Estimated by a model fitted to DFT

With ML-predicted r²SCAN+rVV10, we obtain for hexagonal AuSn(10-11)/hexagonal V2AlC(10-10) a work of separation of 1.8 J m⁻².